Surrogate-model predictions for possibly hypothetical materials

Ga₀.₅₆₂₅Al₀.₄₃₇₅Sb/Al₀.₉₃₇₅In₀.₀₆₂₅Sb, (001) orientation, at the in-plane lattice constant of InP / ML-HSE06 with spin–orbit coupling (remark: this method failed a lab check) / valence band offset (Al₀.₄₃₇₅Ga₀.₅₆₂₅Sb relative to In₀.₀₆₂₅Al₀.₉₃₇₅Sb) 0.22 eV
GaSb₀.₄₃₇₅As₀.₅₆₂₅/Ga₀.₅Al₀.₅As, (001) orientation, at the in-plane lattice constant of Si / ML-HSE06 with spin–orbit coupling (remark: this method failed a lab check) / valence band offset (GaAs₀.₅₆₂₅Sb₀.₄₃₇₅ relative to Al₀.₅Ga₀.₅As) 0.91 eV
GaSb₀.₁₂₅As₀.₈₇₅/Ga₀.₅In₀.₅As, (110) orientation, at the in-plane lattice constant of InAs₀.₂₅P₀.₇₅ / ML-HSE06 with spin–orbit coupling (remark: this method failed a lab check) / valence band offset (GaAs₀.₈₇₅Sb₀.₁₂₅ relative to In₀.₅Ga₀.₅As) 0.23 eV
Ga₀.₈₇₅Al₀.₁₂₅As/Ge, (001) orientation, at the in-plane lattice constant of GaAs / ML-HSE06 with spin–orbit coupling (remark: this method failed a lab check) / valence band offset (Al₀.₁₂₅Ga₀.₈₇₅As relative to Ge) -0.65 eV
Al₀.₃₇₅In₀.₆₂₅As/Ga₀.₅In₀.₅As, (110) orientation, at the in-plane lattice constant of InP / ML-HSE06 with spin–orbit coupling (remark: this method failed a lab check) / valence band offset (In₀.₆₂₅Al₀.₃₇₅As relative to In₀.₅Ga₀.₅As) -0.15 eV
In₀.₃₇₅Ga₀.₆₂₅As₀.₁₂₅P₀.₈₇₅/AlP, (110) orientation, at the in-plane lattice constant of GaAs₀.₁₉P₀.₈₁ / ML-HSE06 with spin–orbit coupling (remark: this method failed a lab check) / valence band offset (In₀.₃₇₅Ga₀.₆₂₅As₀.₁₂₅P₀.₈₇₅ relative to AlP) 0.91 eV
In₀.₆₈₇₅Al₀.₃₁₂₅As₀.₅P₀.₅/MgS, (001) orientation, at the in-plane lattice constant of InP / ML-HSE06 with spin–orbit coupling (remark: this method failed a lab check) / valence band offset (In₀.₆₈₇₅Al₀.₃₁₂₅As₀.₅P₀.₅ relative to MgS) 2.01 eV
Ge₀.₃₇₅Si₀.₆₂₅/Ga₀.₆₂₅Al₀.₃₇₅P, (110) orientation, at the in-plane lattice constant of GaAs₀.₃₁₂₅P₀.₆₈₇₅ / ML-HSE06 with spin–orbit coupling (remark: this method failed a lab check) / valence band offset (Si₀.₆₂₅Ge₀.₃₇₅ relative to Al₀.₃₇₅Ga₀.₆₂₅P) 0.82 eV
MgTe₀.₃₁₂₅Se₀.₆₈₇₅/MgTe₀.₆₂₅S₀.₃₇₅, (001) orientation, at the in-plane lattice constant of InAs / ML-HSE06 with spin–orbit coupling (remark: this method failed a lab check) / valence band offset (MgSe₀.₆₈₇₅Te₀.₃₁₂₅ relative to MgS₀.₃₇₅Te₀.₆₂₅) -0.29 eV
GaAs0.875Sb0.125/In0.6875Al0.3125As on InP(001) / ML-HSE06 with spin–orbit coupling (remark: this method failed a lab check) / valence band offset (GaAs₀.₈₇₅Sb₀.₁₂₅ relative to In₀.₆₈₇₅Al₀.₃₁₂₅As) 0.37 eV
GaSb₀.₆₈₇₅As₀.₃₁₂₅/Ga₀.₆₂₅Al₀.₃₇₅As, (110) orientation, at the in-plane lattice constant of GaAs / ML-HSE06 with spin–orbit coupling (remark: this method failed a lab check) / valence band offset (GaAs₀.₃₁₂₅Sb₀.₆₈₇₅ relative to Al₀.₃₇₅Ga₀.₆₂₅As) 1.12 eV
ZnO/Al₀.₈₁₂₅In₀.₁₈₇₅N, (101̄0) orientation, at the in-plane lattice constant of Al₀.₅₆₂₅Ga₀.₄₃₇₅N / ML-HSE06 with spin–orbit coupling (remark: this method failed a lab check) / valence band offset (ZnO relative to In₀.₁₈₇₅Al₀.₈₁₂₅N) 0.45 eV
GaAs/In₀.₃₇₅Al₀.₀₆₂₅Ga₀.₅₆₂₅As₀.₁₂₅P₀.₈₇₅, (001) orientation, at the in-plane lattice constant of AlAs₀.₃₇₅Sb₀.₆₂₅ / ML-HSE06 with spin–orbit coupling (remark: this method failed a lab check) / valence band offset (GaAs relative to In₀.₃₇₅Al₀.₀₆₂₅Ga₀.₅₆₂₅As₀.₁₂₅P₀.₈₇₅) 0.33 eV
Sn₀.₁₂₅Ge₀.₈₇₅/In₀.₅Al₀.₃₇₅Ga₀.₁₂₅P, (110) orientation, at the in-plane lattice constant of GaAs / ML-HSE06 with spin–orbit coupling (remark: this method failed a lab check) / valence band offset (Ge₀.₈₇₅Sn₀.₁₂₅ relative to In₀.₅Al₀.₃₇₅Ga₀.₁₂₅P) 1.48 eV
Zn₀.₄₃₇₅Cd₀.₅Mg₀.₀₆₂₅S₀.₁₂₅Te₀.₈₇₅/In₀.₉₃₇₅Al₀.₀₆₂₅As₀.₈₇₅P₀.₁₂₅, (110) orientation, at the in-plane lattice constant of GaSb / ML-HSE06 with spin–orbit coupling (remark: this method failed a lab check) / valence band offset (Zn₀.₄₃₇₅Cd₀.₅Mg₀.₀₆₂₅S₀.₁₂₅Te₀.₈₇₅ relative to In₀.₉₃₇₅Al₀.₀₆₂₅As₀.₈₇₅P₀.₁₂₅) -0.09 eV
Ga₀.₄₃₇₅In₀.₅₆₂₅As/Al₀.₈₁₂₅In₀.₁₈₇₅As, (001) orientation, at the in-plane lattice constant of InP / ML-HSE06 with spin–orbit coupling (remark: this method failed a lab check) / valence band offset (In₀.₅₆₂₅Ga₀.₄₃₇₅As relative to In₀.₁₈₇₅Al₀.₈₁₂₅As) 0.35 eV
ZnSe0.25Te0.75/MgS0.5625Te0.4375 on InP(001) / ML-HSE06 with spin–orbit coupling (remark: this method failed a lab check) / valence band offset (ZnSe₀.₂₅Te₀.₇₅ relative to MgS₀.₅₆₂₅Te₀.₄₃₇₅) 0.81 eV
Al0.6875Ga0.3125Sb/In0.6875Al0.3125As0.125P0.875 on In0.5Al0.5As(001) / ML-HSE06 with spin–orbit coupling (remark: this method failed a lab check) / valence band offset (Al₀.₆₈₇₅Ga₀.₃₁₂₅Sb relative to In₀.₆₈₇₅Al₀.₃₁₂₅As₀.₁₂₅P₀.₈₇₅) 1.06 eV
Ge/Al₀.₁₂₅Ga₀.₈₇₅P₀.₈₁₂₅Sb₀.₁₈₇₅, (001) orientation, at the in-plane lattice constant of GaAs₀.₃₁₂₅P₀.₆₈₇₅ / ML-HSE06 with spin–orbit coupling (remark: this method failed a lab check) / valence band offset (Ge relative to Al₀.₁₂₅Ga₀.₈₇₅P₀.₈₁₂₅Sb₀.₁₈₇₅) 0.78 eV
InSb₀.₁₂₅As₀.₈₇₅/In₀.₃₇₅Al₀.₀₆₂₅Ga₀.₅₆₂₅P, (001) orientation, at the in-plane lattice constant of GaAs / ML-HSE06 with spin–orbit coupling (remark: this method failed a lab check) / valence band offset (InAs₀.₈₇₅Sb₀.₁₂₅ relative to In₀.₃₇₅Al₀.₀₆₂₅Ga₀.₅₆₂₅P) 1.00 eV
In₀.₆₈₇₅Al₀.₁₈₇₅Ga₀.₁₂₅As/Al₀.₄₃₇₅In₀.₅₆₂₅P, (001) orientation, at the in-plane lattice constant of AlAs₀.₅₆₂₅Sb₀.₄₃₇₅ / ML-HSE06 with spin–orbit coupling (remark: this method failed a lab check) / valence band offset (In₀.₆₈₇₅Al₀.₁₈₇₅Ga₀.₁₂₅As relative to In₀.₅₆₂₅Al₀.₄₃₇₅P) 0.48 eV
Ga₀.₃₇₅Al₀.₆₂₅As/Ga₀.₈₇₅Al₀.₁₂₅P, (001) orientation, at the in-plane lattice constant of Al₀.₅₆₂₅Ga₀.₄₃₇₅P / ML-HSE06 with spin–orbit coupling (remark: this method failed a lab check) / valence band offset (Al₀.₆₂₅Ga₀.₃₇₅As relative to Al₀.₁₂₅Ga₀.₈₇₅P) 0.41 eV
MgSe/Ga₀.₆₈₇₅In₀.₃₁₂₅As, (001) orientation, at the in-plane lattice constant of GaAs / ML-HSE06 with spin–orbit coupling (remark: this method failed a lab check) / valence band offset (MgSe relative to In₀.₃₁₂₅Ga₀.₆₈₇₅As) -1.85 eV
Ga₀.₁₈₇₅Al₀.₈₁₂₅P/GaP, (001) orientation, at the in-plane lattice constant of GaAs / ML-HSE06 with spin–orbit coupling (remark: this method failed a lab check) / valence band offset (Al₀.₈₁₂₅Ga₀.₁₈₇₅P relative to GaP) -0.50 eV